Calculated results with some random noise added

Q: What does approximate HSE06 give for C on O's site next to interstitial H in beta-Ga2O3 (space group C2/m) (remark: C_O–H_i(+5) may not be converged; the host may rearrange around C_O–H_i(+5))?
A: The (3+/5+) defect level above the top of the valence band is 1.79 eV.

Q: What does approximate r2SCAN give for Si interstitial migration in bulk 2H-tungsten(IV) sulfide (space group P63/mmc) (q=0)?
A: The migration energy for two-dimensional diffusion in the (0 0 1) plane is 0.93 eV.

Task: estimate the approximate r2SCAN result for Fe interstitial migration in θ-aluminum(III) oxide (space group C2/m) (q=+1, unpaired electrons: 3).
Answer: migration energy barrier along the [0 1 0] direction 0.16 eV

Q: What does approximate HSE06 give for a Ga-for-Sn substitution paired with an In-for-Sn substitution (GaSn–InSn) in tetragonal rutile tin(IV) oxide?
A: The association energy (energy cost of separating the pair) for (Ga_Sn-In_Sn) (q = -1) formed from Ga_Sn (q = 0) + In_Sn (q = -1) is 0.76 eV.

Q: What does approximate HSE06 give for an Al-for-Ga substitution paired with a Mg-for-Ga substitution (AlGa–MgGa) in hexagonal gallium mononitride?
A: The (-/0) defect level above the top of the valence band is -0.17 eV.

Q: What does approximate HSE06 give for Si on Hf's site next to Zr on Hf's site in HfO2 (space group Pca21)?
A: The association energy (energy cost of separating the pair) for (Si_Hf-Zr_Hf) (q = -2) formed from Si_Hf (q = -2) + Zr_Hf (q = 0) is -0.13 eV.

Q: What does approximate r2SCAN give for C interstitial migration in fluorite-type nickel disilicide (space group Fm-3m)?
A: The migration energy (E_m) for three-dimensional transport is 0.49 eV.

Task: estimate the approximate HSE06 result for a P-for-Si substitution (PSi) in hafnon (hafnium(IV) silicate).
Answer: (-/+) defect level above the top of the valence band 6.05 eV

Q: What does approximate HSE06 give for In migration by the interstitial mechanism in GeO2 (space group P42/mnm) (rutile, charge +3) (remark: In r2SCAN a form with the displaced host atom further from the guest, or the host further rearranged, lies up to 0.5 eV below the lowest compact form)?
A: The migration energy barrier along the [0 0 1] direction is 1.03 eV.

Task: estimate the approximate HSE06 result for Ga on Sb's site next to a vacancy of Sb in zinc-blende GaSb (space group F-43m) (remark: Ga_Sb–v_Sb(0) may not be converged; Ga_Sb–v_Sb can rearrange into a lower defect; Ga_Sb(0) may not be converged; v_Sb can rearrange into a lower defect).
Answer: association energy (energy cost of separating the pair) for neutral pair from neutral constituents 1.23 eV

Task: estimate the approximate r2SCAN result for In interstitial migration in zircon-type ZrSiO4 (space group I41/amd) (q=+1).
Answer: migration energy barrier along the [0 0 1] direction 0.91 eV

Task: estimate the approximate HSE06 result for N on O's site next to a vacancy of Sn in alpha-SnO (space group P4/nmm).
Answer: association energy (energy cost of separating the pair) for E_F at the VBM -0.63 eV

Q: What does approximate r2SCAN give for Ni migration by the vacancy mechanism in TiN (space group Fm-3m) (rock-salt, on Ti's site, paired with a vacancy of Ti)?
A: The migration energy (E_m) for three-dimensional transport is 2.28 eV.

Task: estimate the approximate HSE06 result for a Hf-for-La substitution paired with an Y-for-La substitution (HfLa–YLa) in A-lanthanum sesquioxide.
Answer: (-/0) defect level above the top of the valence band 4.46 eV

Q: What does approximate HSE06 give for C on Si's site next to S on Si's site in diamond cubic Si (space group Fd-3m)?
A: The association energy (energy cost of separating the pair) for neutral pair from neutral constituents is 1.07 eV.

Task: estimate the approximate HSE06 result for a La-for-Zr substitution paired with a Ti-for-Zr substitution (LaZr–TiZr) in baddeleyite (zirconium(IV) oxide).
Answer: association energy (energy cost of separating the pair) for neutral pair from neutral constituents 0.68 eV